According to ML-r2SCAN, a (102) slab of Zn2PdCu [P4/mmm] has a r²SCAN adsorption energy of OH of -0.36 eV.
According to ML-r²SCAN+rVV10, MnTa8S20 [P3m1] has a bulk modulus K of 43.0 GPa.
According to ML-r2SCAN, amorphous Si52Zr26N22 oxynitride with 38% N (remark: a learned potential made the glass) has an ε(0) of 11.9.
At the ML-r²SCAN with HSE06's shift level, glassy (P2O5)0.51(Al2O3)0.29(La2O3)0.2 (remark: a learned potential made the glass; this method failed a lab check) shows an estimated Tauc optical gap of 6.84 eV.
At the ML-HSE06 level, C_P in Cd3Si2Ge7Sb6As3P3 [P-1] (remark: further charges may be stable) shows an ε(-/0) − Ev of 0.02 eV.
According to ML-r2SCAN, CaHgO2 [R-3m] has an electronic dielectric constant of 3.91.
According to ML-DD-RSH-CAM, interstitial Si in BaSi4O9 [P321] (remark: further charges may be stable) has an ε(0/+) − Ev of 6.40 eV.
According to ML-r2SCAN, FeCu2Nb4 [R-3m] has a ΔHf of 0.06 eV atom⁻¹.